Within ML-r2SCAN+rVV10, a-H48Si46O6 (1.844 g/cm3) (remark: a learned potential made the glass) is found to have an E-modulus of 45 GPa.
Fe47Ni34B12C7 metallic glass was studied in ML-r2SCAN (remark: a learned potential made the glass; the modulus is about 15% above a fully relaxed glass's), where its E-modulus equals 150 GPa.
amorphous Sc72Fe28 was studied in ML-r2SCAN (remark: a learned potential made the glass; the modulus is about 15% above a fully relaxed glass's), where its E-modulus equals 55 GPa.
Within ML-r2SCAN+rVV10, a-TiO2-TeO2-Sc2O3-HfO2 (26 mol% TeO2, 6.2 mol% HfO2 and 4.2 mol% Sc2O3, balance TiO2) (remark: a learned potential made the glass) is found to have an E-modulus of 93 GPa.
Within ML-r2SCAN+rVV10, amorphous Si65Al35 oxynitride with 90% N (remark: a learned potential made the glass) is found to have an E-modulus of 239 GPa.
amorphous Al2O3/B2O3-doped SiO2 (15.2 mol% Al2O3 and 6.1 mol% B2O3) was studied in ML-r2SCAN+rVV10 (remark: a learned potential made the glass), where its E-modulus equals 69 GPa.
Within ML-r2SCAN+rVV10, a-Hf0.61La0.16Lu0.15Al0.08O0.72N0.72 (remark: a learned potential made the glass) is found to have an E-modulus of 133 GPa.
Within ML-r2SCAN, Mo58B28Co9Si5 metallic glass (remark: a learned potential made the glass; the modulus is about 15% above a fully relaxed glass's) is found to have an E-modulus of 236 GPa.
Within ML-r2SCAN+rVV10, a-Si0.36C0.59H0.05 (2.063 g/cm3) (remark: a learned potential made the glass) is found to have an E-modulus of 147 GPa.
Co48P22Fe21C9 metallic glass was studied in ML-r2SCAN (remark: a learned potential made the glass; the modulus is about 15% above a fully relaxed glass's), where its E-modulus equals 166 GPa.
Within ML-r2SCAN, Fe65Co22Ta13 metallic glass (remark: a learned potential made the glass; the modulus is about 15% above a fully relaxed glass's) is found to have an E-modulus of 158 GPa.
Within ML-r2SCAN+rVV10, amorphous Si59Zn22Zr13Ga6 oxide (remark: a learned potential made the glass) is found to have an E-modulus of 73 GPa.
amorphous N83La10Lu7 oxide was studied in ML-r2SCAN+rVV10 (remark: a learned potential made the glass), where its E-modulus equals 41 GPa.
a-Te66Ge19As10Sn5 was studied in ML-r2SCAN+rVV10 (remark: a learned potential made the glass), where its E-modulus equals 21 GPa.
Within ML-r2SCAN, Co49Fe36Zr15 metallic glass (remark: a learned potential made the glass; the modulus is about 15% above a fully relaxed glass's) is found to have an E-modulus of 139 GPa.
Within ML-r2SCAN+rVV10, amorphous Al53Y47 oxynitride with 50% N (remark: a learned potential made the glass) is found to have an E-modulus of 136 GPa.
Within ML-r2SCAN+rVV10, a-Te35Sb33Cu17Ge15 (remark: a learned potential made the glass) is found to have an E-modulus of 32 GPa.
a-Ge83Se10Ga7 was studied in ML-r2SCAN+rVV10 (remark: a learned potential made the glass), where its E-modulus equals 76 GPa.
amorphous Co75Ti25 was studied in ML-r2SCAN (remark: a learned potential made the glass; the modulus is about 15% above a fully relaxed glass's), where its E-modulus equals 149 GPa.
Fe87Nb13 metallic glass was studied in ML-r2SCAN (remark: a learned potential made the glass; the modulus is about 15% above a fully relaxed glass's), where its E-modulus equals 143 GPa.
Within ML-r2SCAN+rVV10, a-Si0.79Mg0.21O0.7N0.73 (remark: a learned potential made the glass) is found to have an E-modulus of 159 GPa.
Co79La11Hf10 metallic glass was studied in ML-r2SCAN (remark: a learned potential made the glass; the modulus is about 15% above a fully relaxed glass's), where its E-modulus equals 100 GPa.
a-Sb50Se44S6 was studied in ML-r2SCAN+rVV10 (remark: a learned potential made the glass), where its E-modulus equals 21 GPa.
a-Mo60Te22Ni18 was studied in ML-r2SCAN (remark: a learned potential made the glass; the modulus is about 15% above a fully relaxed glass's), where its E-modulus equals 97 GPa.